Surrogate-model predictions

P63/mmc Ti2GaC(0001) on Pmc21 AlGaN2(110) [wurtzite (10-10)] was studied in estimated r2SCAN+rVV10 (remark: this method failed a lab check: work of separation), where its work of separation (WoS) equals 3.88 J m⁻².

Within estimated r2SCAN+rVV10, the tetragonal tungsten disilicide (001)/α-V3S(100) interface is found to have a work of separation (WoS) of 3.92 J m⁻².

the rhombohedral antimony(0001)/monoclinic tantalum oxynitride (100) interface was studied in estimated r2SCAN+rVV10 (remark: this method failed a lab check: work of separation), where its work of separation (WoS) equals 0.4 J m⁻².

the B2 NdZn(110)/cubic Ta3Al2C(100) interface was studied in estimated r2SCAN+rVV10, where its work of separation (WoS) equals 3.07 J m⁻².

Im-3m Ta(110) on Im-3m Na(100) was studied in estimated r2SCAN+rVV10, where its work of separation (WoS) equals 1.18 J m⁻².

the tetragonal BaNb7O9(001)/cubic carbon(111) interface was studied in estimated r2SCAN+rVV10 (remark: this method failed a lab check: work of separation), where its work of separation (WoS) equals 2.96 J m⁻².

Within estimated r2SCAN+rVV10, the hexagonal zinc oxide (11-20)/rhombohedral neodymium aluminate (11-20) interface is found to have a work of separation (WoS) of 1.41 J m⁻².

Within estimated r2SCAN+rVV10, bismuth(0001)/lead(II) oxide (001) (litharge structure) (remark: this method failed a lab check: a work of adhesion's change between two substrates) is found to have an interfacial cleavage energy of 0.31 J m⁻².

the monoclinic Nb2Se3(10-1)/face-centered cubic rhodium(111) interface was studied in estimated r2SCAN+rVV10, where its work of separation (WoS) equals 1.81 J m⁻².

Im-3m Ta(100) on F-43m ZnSe(110) was studied in estimated r2SCAN+rVV10 (remark: this method failed a lab check: work of separation), where its work of separation (WoS) equals 2.38 J m⁻².

the orthorhombic cobalt monoboride (110)/cubic strontium zirconate (100) interface was studied in estimated r2SCAN+rVV10 (remark: this method failed a lab check: work of separation), where its work of separation (WoS) equals 2.12 J m⁻².

the α-Ti3AlC2(0001)/D0a Cu3Al(100) interface was studied in estimated r2SCAN+rVV10, where its work of separation (WoS) equals 4.11 J m⁻².

P4/mbm V3B2(100) on C2/c LuNbO4(110) was studied in estimated r2SCAN+rVV10 (remark: this method failed a lab check: work of separation), where its work of separation (WoS) equals 2.01 J m⁻².

the NaCl-type protactinium nitride (100)/trigonal tantalum hemicarbide (0001) interface was studied in estimated r2SCAN+rVV10, where its work of separation (WoS) equals 2.82 J m⁻².

Within estimated r2SCAN+rVV10, the rhombohedral Ti5Al2C3(0001)/cubic magnesium stannide (111) interface (remark: this method failed a lab check: work of separation) is found to have a work of separation (WoS) of 2.05 J m⁻².

the cubic LaPb3(100)/orthorhombic magnesium orthosilicate (010) interface was studied in estimated r2SCAN+rVV10 (remark: this method failed a lab check: work of separation), where its work of separation (WoS) equals 1.38 J m⁻².

the orthorhombic potassium peroxide (010)/tetragonal copper gallium diselenide (110) interface was studied in estimated r2SCAN+rVV10, where its work of separation (WoS) equals 0.42 J m⁻².

Within estimated r2SCAN+rVV10, CuAu(101) on NiSi(111) (MnP structure) (remark: this method has passed no lab check, and failed one on pairs that react) is found to have an interfacial cleavage energy of 2.66 J m⁻².

Within estimated r2SCAN+rVV10, the tetragonal niobium tetratelluride (100)/bct indium(001) interface is found to have a work of separation (WoS) of 0.69 J m⁻².

Within estimated r2SCAN+rVV10, the CsCl-type TiRe(110)/tetragonal niobium arsenide (103) interface is found to have a work of separation (WoS) of 3.96 J m⁻².

the rhombohedral Ti5Al2C3(0001)/hexagonal potassium phosphide (10-10) interface was studied in estimated r2SCAN+rVV10 (remark: this method failed a lab check: work of separation), where its work of separation (WoS) equals 0.59 J m⁻².

the D8m pentatungsten trisilicide (100)/hexagonal ruthenium(0001) interface was studied in estimated r2SCAN+rVV10, where its work of separation (WoS) equals 3.45 J m⁻².

P-3m1 SrMg2Bi2(10-11) on Cmc21 Si2N2O(010) was studied in estimated r2SCAN+rVV10, where its work of separation (WoS) equals 1.56 J m⁻².

Within estimated r2SCAN+rVV10, the cubic sodium chloride (110)/rhombohedral KLaTe2(10-14) interface is found to have a work of separation (WoS) of 0.34 J m⁻².

the orthorhombic barium zinc oxysulfide (110)/cubic MgSe2(110) interface was studied in estimated r2SCAN+rVV10, where its work of separation (WoS) equals 1.45 J m⁻².

the tetragonal Ti5Si4(101)/cubic Laves phase MgCu2(100) interface was studied in estimated r2SCAN+rVV10, where its work of separation (WoS) equals 2.95 J m⁻².

the cubic iridium(100)/monoclinic strontium metaniobate (010) interface was studied in estimated r2SCAN+rVV10 (remark: this method failed a lab check: work of separation), where its work of separation (WoS) equals 1.49 J m⁻².

P63/mmc Zr(0001) on Pm-3m RbGeI3(100) was studied in estimated r2SCAN+rVV10 (remark: this method failed a lab check: work of separation), where its work of separation (WoS) equals 1.61 J m⁻².

Within estimated r2SCAN+rVV10, the chalcopyrite-type CuPN2(100)/tetragonal barium tritelluride (100) interface is found to have a work of separation (WoS) of 1.11 J m⁻².

the tetragonal niobium arsenide (101)/body-centered cubic tungsten(100) interface was studied in estimated r2SCAN+rVV10, where its work of separation (WoS) equals 4.31 J m⁻².

Within estimated r2SCAN+rVV10, the face-centered cubic platinum(110)/cubic argon(100) interface (remark: this method failed a lab check: work of separation) is found to have a work of separation (WoS) of 0.2 J m⁻².

the CaF2-type nickel disilicide (111)/cubic calcium oxide (100) interface was studied in estimated r2SCAN+rVV10 (remark: this method failed a lab check: work of separation), where its work of separation (WoS) equals 1.08 J m⁻².